Surrogate-model predictions

Co2Si(100) covered by LaTe(100)
functional: ML-estimated r2SCAN+rVV10
ideal work of separation (W_sep): 2.61 J/m2